Surrogate-model predictions

- zinc-blende SiGe, Ag on Ge's site next to interstitial H, an ordered alloy: ML-HSE06 (remark: shallow levels aren't counted) transition level below conduction band (0/-1) 0.54 eV
- 4H-SiC, titanium atom occupying a silicon site beside chlorine replacing a carbon atom: surrogate HSE06 binding energy of the complex formed via Cl_C(+2) + Ti_Si(0) → Cl_C–Ti_Si(+2) 1.46 eV